Estimates from a network trained on simulations for real and hypothetical materials.

Compound, Functional, Remark, Static dielectric constant
amorphous Zn47In46Ga7 oxide, ML-r²SCAN, a learned potential made the glass, 14
amorphous Ta61Hf21Nb18 oxide, ML-r²SCAN, a learned potential made the glass, 19
GeO₂-doped HfO₂ glass (4 mol% GeO₂), ML-r²SCAN, a learned potential made the glass, 19
Te₆₅Ge₁₆Si₁₄In₅ glass, ML-r²SCAN, a learned potential made the glass, 18
SiO₂-BaO glass (molar ratio 87:13), ML-r²SCAN, a learned potential made the glass, 5.5
amorphous Ta75Si25 oxide, ML-r²SCAN, a learned potential made the glass, 13
Ta₂O₅-MgO glass (molar ratio 52.7:47.3), ML-r²SCAN, a learned potential made the glass, 17
Te₂₉Ge₂₅S₂₃Se₂₃ glass, ML-r²SCAN, a learned potential made the glass, 11
Mn₄₈Te₂₇Ag₂₅ glass, ML-r²SCAN, a learned potential made the glass, 20
amorphous Zr65Ti20Ca15 oxide, ML-r²SCAN, a learned potential made the glass, 23
Si₀.₈₂Zr₀.₁₈O₁.₂₆N₀.₄₉ glass, ML-r²SCAN, a learned potential made the glass, 7.2
Ta₂O₅-Al₂O₃-La₂O₃-SnO₂ glass (molar ratio 43.5:34.3:7.4:14.8), ML-r²SCAN, a learned potential made the glass, 15
In₂O₃-SiO₂-SnO₂ glass (molar ratio 63.9:19.7:16.4), ML-r²SCAN, a learned potential made the glass, 15
As₆₄Te₂₄Se₁₂ glass, ML-r²SCAN, a learned potential made the glass, 19
amorphous Sn46In32Zn14Ga8 oxide, ML-r²SCAN, a learned potential made the glass, 15
Se₅₈Sb₃₇As₅ glass, ML-r²SCAN, a learned potential made the glass, 27
SiO₂-TiO₂-B₂O₃ glass (molar ratio 53.1:33.9:13), ML-r²SCAN, a learned potential made the glass, 6.4
amorphous Zr75La14Sc11 oxide, ML-r²SCAN, a learned potential made the glass, 24
amorphous Zr66Si28Hf6 oxide, ML-r²SCAN, a learned potential made the glass, 16
Mg₃₉Te₃₈Se₂₃ glass, ML-r²SCAN, a learned potential made the glass, 14
amorphous B64Si21Al15 oxide, ML-r²SCAN, a learned potential made the glass, 3.9
Zr₀.₅₆Sc₀.₄₄O₁.₁₂N₀.₄₄ glass, ML-r²SCAN, a learned potential made the glass, 26
Al₂O₃-B₂O₃-SiO₂ glass (molar ratio 38:27.3:34.7), ML-r²SCAN, a learned potential made the glass, 5.4
amorphous Al44Si42Zr14 oxynitride with 32% N, ML-r²SCAN, a learned potential made the glass, 10
SiO₂-Lu₂O₃-CaO glass (molar ratio 80.7:13.6:5.7), ML-r²SCAN, a learned potential made the glass, 6.5
Si₀.₈₄Al₀.₁₆O₀.₄₃N glass, ML-r²SCAN, a learned potential made the glass, 8
amorphous Zr34Ta25Hf21Ge20 oxide, ML-r²SCAN, a learned potential made the glass, 17
Si₀.₉₁Ca₀.₀₉O₀.₇₈N₀.₇₅ glass, ML-r²SCAN, a learned potential made the glass, 7.1
HfO₂-WO₃ glass (molar ratio 81:19), ML-r²SCAN, a learned potential made the glass, 17
amorphous Sn65Ge21Ta14 oxide, ML-r²SCAN, a learned potential made the glass, 14
Mg₀.₅₈Si₀.₃₂La₀.₁O₁.₀₈N₀.₁₉ glass, ML-r²SCAN, a learned potential made the glass, 11
amorphous Ta54Ti39Y7 oxide, ML-r²SCAN, a learned potential made the glass, 23